Estimated by a model fitted to DFT

* 4H-SiC, Sn on the C site next to interstitial C: ML-HSE06 (remark: shallow levels aren't counted) (+3/+2) level measured from the valence band maximum 0.24 eV